Estimates, from a fitted model

ML-estimated thermal conductivity κ [W m⁻¹ K⁻¹]
Ge3NiP4, 9
Be2Ga6Hg3Te14 (beryllium gallium mercury telluride), 1.2
CeAlS3 (cerium aluminum sulfide), 1.3
Li9TlTe5 (lithium thallium telluride) [R-3c], 1.5
In2H3Sb3S12 [P21/c], 1.1
AlGeTe3, 1.1
Hf6S (hafnium sulfide), 2.9
Co3Ge, 25
La4GeSe4O4, 1.5
HfZr4As2 (hafnium zirconium arsenide), 4.7
intermetallic LuIr3, 18
Cs5ScCo2S6 (cesium scandium cobalt sulfide), 0.72
PtBiS (platinum bismuth sulfide), 8
CsY2Ag3Te5, 0.58
Cr6Cu3Sb3S14, 1.2
Cd2As2Se5, 0.8